Estimated by a model fitted to DFT

Pd2Si(0001) [P-62m] on Pt(111) [Fm-3m] by estimated r2SCAN+rVV10 => ideal work of separation (W_sep) 3.7 J/m²
YF3(001) covered by Pd(111) by estimated r2SCAN+rVV10 (remark: this method failed a lab check: a work of adhesion's change between two substrates) => separation work 0.7 J/m²
Zr(10-11) [P63/mmc] on NaErS2(0001) [R-3m] by estimated r2SCAN+rVV10 (remark: this method failed a lab check: work of separation) => ideal work of separation (W_sep) 1.2 J/m²
P63/mmc BaNiO3(11-20) on I4/mmm Sr4P2O(001) by estimated r2SCAN+rVV10 => ideal work of separation (W_sep) 1.4 J/m²
Hf2Si(001) [I4/mcm] on Ru(0001) [P63/mmc] by estimated r2SCAN+rVV10 => ideal work of separation (W_sep) 5.1 J/m²
Ti3AlC2(0001) [P63/mmc] on MgF2(101) [P42/mnm] by estimated r2SCAN+rVV10 (remark: this method failed a lab check: work of separation) => ideal work of separation (W_sep) 1.4 J/m²
GaAs(100) [F-43m] on Co3O4(100) [Fd-3m] by estimated r2SCAN+rVV10 => ideal work of separation (W_sep) 2.4 J/m²
Be(0001) [P63/mmc] on Au(100) [Fm-3m] by estimated r2SCAN+rVV10 => ideal work of separation (W_sep) 3 J/m²
Fm-3m Pt(100) on Pnnm In4Te3(010) by estimated r2SCAN+rVV10 (remark: this method failed a lab check: work of separation) => ideal work of separation (W_sep) 2 J/m²
P63/mmc Nb4AlC3(0001) on Pm-3m ErMg(111) by estimated r2SCAN+rVV10 => ideal work of separation (W_sep) 3.3 J/m²
RuB2(110) [Pmmn] on LaCuO3(10-14) [R-3c] by estimated r2SCAN+rVV10 => ideal work of separation (W_sep) 4.5 J/m²
F-43m NbRuSb(110) on Immm CsS(101) by estimated r2SCAN+rVV10 => ideal work of separation (W_sep) 1.6 J/m²
HoRh(100) [Pm-3m] on CoPt(101) [P4/mmm] by estimated r2SCAN+rVV10 => ideal work of separation (W_sep) 3.9 J/m²
Y6WO12(10-11) [R-3] on KBrO3(11-20) [R3m] by estimated r2SCAN+rVV10 => ideal work of separation (W_sep) 1 J/m²
P63/mmc NiAs(10-10) on P42/nmc HfO2(100) by estimated r2SCAN+rVV10 (remark: this method failed a lab check: work of separation) => ideal work of separation (W_sep) 0.9 J/m²
Li(110) on N-ended Ta2N(11−21) (ε-Fe2N structure) by estimated r2SCAN+rVV10 (remark: this method has passed no lab check, and failed one on pairs that react) => separation work 2.1 J/m²